Estimates from a network trained on simulations for possibly hypothetical materials (not calculations)

ML-r²SCAN gives the As–La exchange defect in LaCd3As3 (space group P6_3/mmc) (charge: 0) an energy cost of swapping two nearby atoms of 4.11 eV.